Surrogate-model predictions

ML-estimated HSE06 run on β-SiC, P–S complex (P(Si)–S(C)) (remark: shallow levels aren't counted) finished: (3+/2+) triple donor level above the valence band = 1.56 eV